| formula | symmetry | system | method | remark | result |
|---|---|---|---|---|---|
| Ba24In3Sn6Pt4Rh10 | I-4m2 | (112) surface | ML-r2SCAN | - | work function 2.18 eV |
| a-HfO₁.₇₁N₀.₁₉ on 4H-SiC | - | - | ML-r²SCAN with hybrid band edges | a learned potential made the glass; this method failed a lab check | electron barrier 0.63 eV |
| TaVMo2B4 | Cm | - | ML-PBEsol+SOC | - | phonon-limited resistivity at 300 K 16.4 μΩ cm |
| InLiF4 | P-1 | - | ML-r²SCAN+U | - | predicted band gap 5.19 eV |